ML-r²SCAN gives the (111) facet of Rh₂Se (I4/mmm) an E_vac − EF of 4.85 eV. ML-r²SCAN predicts that the (001) surface of Ba4Ge2O (P21/m) has an E_vac − EF of 1.88 eV. ML-r²SCAN predicts that the (001) surface of Dy4Ge2PSe4 (Cmmm) has an E_vac − EF of 4.75 eV. ML-r²SCAN predicts that the (0001) facet of Tm₂RuZn₃ (R3̄m) has an E_vac − EF of 3.12 eV. ML-r²SCAN predicts that the (100) facet of Y₃SiN (Cmcm) has an E_vac − EF of 2.74 eV. ML-PBEsol gives the (40-1) surface of Y8CuAl2 (C2/m) an E_vac − EF of 3.20 eV. ML-r²SCAN predicts that the (110) facet of PtBiSb (P2₁3) has an E_vac − EF of 4.52 eV. ML-PBEsol predicts that the (111) facet of ZrRh₃Sb (Pm3̄m) has an E_vac − EF of 4.68 eV. ML-r²SCAN gives the (111) facet of Fe₈Ca (I4/mmm) an E_vac − EF of 3.29 eV. ML-r²SCAN gives the (112̄1) facet of RePd₃ (P6̄m2) an E_vac − EF of 4.88 eV. ML-r²SCAN predicts that the (105) facet of Hf₄TaRh₅ (P4/mmm) has an E_vac − EF of 4.20 eV. ML-r²SCAN gives the (0001) facet of Nb₃VIn₃Ge₂ (R3̄m) an E_vac − EF of 4.32 eV.